formula; symmetry; case; theory; remark; ε(+/0) − Ev [eV]
MoLaO₄Cl; C2/m, no. 12; interstitial O; ML-r²SCAN with HSE06 band edges; further charges may be stable; 0.94
AuRhGa₂In₂O₈; P3̄m1, no. 164; interstitial Ga; ML-HSE06; further charges may be stable; 1.48
LuAG (Al₅Lu₃O₁₂); -; interstitial Al; ML-HSE06; further charges may be stable; 6.41
calcium magnesium nitride (Ca₂MgN₂); I4/mmm, no. 139; interstitial N; ML-r²SCAN with HSE06 band edges; further charges may be stable; 0.77
magnesium titanium oxide (Mg₆TiO₈); Fm3̄m, no. 225; C atom occupying an O lattice site; ML-HSE06; further charges may be stable; 2.77
barium tin sulfide (BaSnS₃); Pnma, no. 62; Sb atom occupying a Sn lattice site; ML-HSE06; further charges may be stable; 1.04
gold niobium telluride (Au₃NbTe₄); P4̄3m, no. 215; Br atom occupying a Te lattice site; ML-HSE06; further charges may be stable; 0.87
barium yttrium oxide (BaY₂O₄); Pnma, no. 62; Y antisite on the Ba site; ML-DD-RSH-CAM; further charges may be stable; 5.72
calcium silicide (Ca₂Si); Pnma, no. 62; Y atom occupying a Ca lattice site; ML-r²SCAN with HSE06 band edges; further charges may be stable; 0.70
MgTiMoO6; P312; interstitial Mo; ML-HSE06; further charges may be stable; 3.15
Mg₃SbP; R3̄, no. 148; Sb antisite on the P site; ML-DD-RSH-CAM; further charges may be stable; 0.01
cesium antimonide (Cs₃Sb); Fm3̄m, no. 225; Te atom occupying a Sb lattice site; ML-r²SCAN+rVV10 with HSE06 band edges; further charges may be stable; 1.34
gallium nitride (GaN); P6₃mc, no. 186; Mn atom occupying a Ga lattice site; ML-r2SCAN; further charges may be stable; 1.20
SrGeO3; Pnma; Hf on Sr's site; ML-r²SCAN with HSE06 band edges; further charges may be stable; 3.29
aluminum phosphide (AlP); F4̄3m, no. 216; O atom occupying a P lattice site; ML-r²SCAN with HSE06 band edges; further charges may be stable; 1.43
beta-TiBa₂O₄; -; N atom occupying an O lattice site; ML-r²SCAN with HSE06 band edges; further charges may be stable; 2.21
ordered Cs₀.₅Rb₁.₅Se; Pmc2₁, no. 26; interstitial Se; ML-r²SCAN+rVV10 with HSE06 band edges; further charges may be stable; 0.31
P2O5; Pmmn; interstitial H; ML-r²SCAN+rVV10 with HSE06 band edges; further charges may be stable; 4.47
BS₂; P2₁/c, no. 14; Sc atom occupying a S lattice site; ML-r²SCAN+rVV10 with HSE06 band edges; further charges may be stable; 1.36
protactinium vanadium sulfide (Pa₂VS₆); P2₁/c, no. 14; interstitial S; ML-r²SCAN+rVV10 with HSE06 band edges; further charges may be stable; 0.46
BaGeTeO₆; P312, no. 149; H atom occupying a Te lattice site; ML-HSE06; further charges may be stable; 2.10
calcium telluride (CaTe₂); Pa3̄, no. 205; I atom occupying a Te lattice site; ML-HSE06; further charges may be stable; 0.70
MgSe₂O₅; Pbcn, no. 60; F atom occupying an O lattice site; ML-HSE06; further charges may be stable; 2.25
potassium lithium cadmium sulfide (KLiCdS₂); P3m1, no. 156; interstitial S; ML-r²SCAN with HSE06 band edges; further charges may be stable; 0.52
LaMg6Si13As19; Pna21; Si vacancy; ML-r²SCAN with HSE06 band edges; further charges may be stable; 0.26
molybdenum oxide (MoO₃); P2₁/m, no. 11; N atom occupying an O lattice site; ML-HSE06; further charges may be stable; 1.39
zinc rhodium selenide (ZnRh₂Se₄); Fd3̄m, no. 227; N atom occupying a Se lattice site; ML-r²SCAN with HSE06 band edges; further charges may be stable; 0.38
Mg₉Ba₃Sb₆As₁₄; P1̄, no. 2; As-site vacancy; ML-DD-RSH-CAM; further charges may be stable; 0.85
BaTaF7; Pa-3; interstitial F; ML-HSE06; further charges may be stable; 1.52
ordered CeSe₀.₅S₁.₅; C2/m, no. 12; Cl atom occupying a S lattice site; ML-r²SCAN+rVV10 with HSE06 band edges; further charges may be stable; 1.23
cesium yttrium molybdenum oxide (CsYMo₂O₈); P3̄m1, no. 164; interstitial O; ML-HSE06; further charges may be stable; 1.48
ordered In₀.₅Al₀.₅P; P4̄m2, no. 115; P antisite on the Al site; ML-HSE06; further charges may be stable; 1.31